Values estimated by a neural network for real and hypothetical materials (not calculations):

According to ML-r2SCAN+rVV10, amorphous aluminum calcium silicon oxide (Ca/(Al+Ca+Si) = 0.29, Si/(Al+Ca+Si) = 0.13) (remark: a learned potential made the glass) has a formation energy of -3.25 eV/atom.
At the ML-r2SCAN+rVV10 level, amorphous SiB₀.₆₂₅N₀.₄₅₈ (3.017 g/cc) (remark: a learned potential made the glass) shows a formation energy of -0.10 eV/atom.
According to ML-HSE06 + SOC, the junction between InSb₀.₁₂₅As₀.₈₇₅ and Zn₀.₅Cd₀.₃₁₂₅Mg₀.₁₈₇₅Te, pseudomorphic on In₀.₁₂₅Ga₀.₈₇₅As(001) (remark: this method failed a lab check) has an electron barrier from the first layer into the second of 1.00 eV.
At the ML-r2SCAN meta-GGA level, cubic Ca₂₄Ba₁₆Te₅O₃₅ in Fm-3m shows an electronic permittivity by r2SCAN of 4.15.
At the ML-HSE06 + SOC level, the junction between In₀.₆₂₅Al₀.₃₇₅As₀.₆₈₇₅P₀.₃₁₂₅ and In₀.₁₂₅Ga₀.₈₇₅As₀.₃₁₂₅Sb₀.₆₈₇₅, pseudomorphic on InP(001) (remark: this method failed a lab check) shows a hole barrier from the first layer into the second of -0.94 eV.
According to ML-HSE06 + SOC, the junction between AlP₀.₁₈₇₅Sb₀.₈₁₂₅ and In₀.₁₈₇₅Al₀.₁₂₅Ga₀.₆₈₇₅As, pseudomorphic on GaP(001) (remark: this method failed a lab check) has a hole barrier from the first layer into the second of 0.47 eV.
At the ML model of a dielectric-dependent hybrid + SOC level, the junction between Y₀.₅La₀.₅ScO₃ and YScO₃, pseudomorphic on NdScO₃(001) (remark: this method failed a lab check) shows an electron barrier from the first layer into the second of 0.25 eV.
At the ML-r2SCAN meta-GGA level, monoclinic Ga₅Ge₂Bi in Cm shows a shear modulus of 22.6 GPa.
According to an ML model of the study of adsorption in HSE06+D4 (starting from r2SCAN's structures), the (01-11) surface of B2Se3 in P3121 has an adsorption energy of H2O by HSE06+D4 of -1.05 eV.
At the ML-r2SCAN meta-GGA level, the amorphous SiO₂/HfO₂ interface modified by an oxide layer of 75 at.% Cs and 25 at.% Sc on a cation basis (remark: a learned potential made the glass; this method failed a lab check; the HfO2 is largely crystalline) shows a threshold shift of -1.746 V.
According to ML-r2SCAN+rVV10, amorphous SiBON (33.7 at.% Si, 2.1 at.% B, 51.3 at.% O and 12.8 at.% N) (remark: a learned potential made the glass) has a Young's modulus of 92 GPa.
According to ML-r2SCAN meta-GGA, Cr and Ga on each other's sites in Cr3Ga in Pm-3n (charge: 0) has an energy to exchange two nearby atoms of 1.38 eV.
According to ML-r2SCAN meta-GGA, hexagonal Zn₆ZrY in P-6m2 has an energy of formation of -0.29 eV per atom.
At the ML-r2SCAN meta-GGA level, hexagonal VTiMgN₃ in P6₃mc shows a resistivity at 300 K of 95 μΩ cm.
According to ML-HSE06 hybrid DFT, monoclinic Mo₂₄N₁₃ in Pm has an estimated band gap of 0.00 eV.
According to ML-BEEF-vdW, on RPBE's structures, the (010) surface of Al2ZnTiO6 in P21/c has an adsorption energy of CO by BEEF-vdW of -0.54 eV.
According to ML-HSE06 + SOC, the junction between In₀.₃₁₂₅Al₀.₅₆₂₅Ga₀.₁₂₅Sb and InP, pseudomorphic on InAs(001) (remark: this method failed a lab check) has a hole barrier from the first layer into the second of 0.77 eV.
At the ML-r2SCAN meta-GGA level, dilute-limit Cu incorporation in body-centered cubic Al shows a heat of solution from its element of -0.09 eV.
According to ML-r2SCAN meta-GGA, the hexagonal Sn₂CoZr₆ (10-10) surface in P-62m has a work function of 3.98 eV.
According to ML-HSE06 hybrid DFT, an interstitial hydrogen atom in orthorhombic ordered Mg₀.₂₅Zn₀.₇₅O in Pmn2₁ (remark: further charges may be stable) has a transition level above valence band (+1/0) of 3.18 eV.
At the ML model of a learned potential level, amorphous lanthanum silicon magnesium oxide (Si/(La+Si+Mg) = 0.3, Mg/(La+Si+Mg) = 0.15) shows a density of 4.98 g/cm³.
According to ML-DD-RSH-CAM, an interstitial hydrogen atom in monoclinic Ta₃LiO₈ in C2/c (remark: further charges may be stable) has a transition level above valence band (0/-1) of 5.74 eV.
According to ML-r2SCAN meta-GGA, RaSnTeO6 in I41/a has a shear modulus of 39.0 GPa.
At the ML-r2SCAN meta-GGA level, tetragonal Ru₇Ni₃Cr₆Al₁₂Y₄ in I-4m2 shows a plasma frequency of 1.84 eV.